Machine-learning estimates, not calculations

alpha-SnO [P4/nmm, No. 129], pair made of an indium dopant on a tin site and vanadium in an interstitial position / ML-estimated HSE06 / Eb (neutral defects, positive if bound) 1.3 eV
silicon, chlorine in place of one silicon atom beside gold in place of one silicon atom / surrogate HSE06 / equilibrium binding energy at the conduction band's bottom 2.29 eV
polar orthorhombic HfO2, interstitial F atom in the first coordination shell of the Sc-on-Hf substitution / ML-estimated HSE06 / reaction energy gain for Sc_Hf(-1) + F_i(-1) → Sc_Hf–F_i(-2) 0.03 eV
monoclinic ZrO2, interstitial Mo atom in charge state +3 / estimated r2SCAN / migration barrier 2.49 eV